Rough figures, taken from calculations and perturbed at random

With approximate HSE06, we obtain for a single La atom replacing Al with the Zn-on-Al substitution as its nearest neighbour in alpha-Al2O3 a neutral binding energy of 0.32 eV.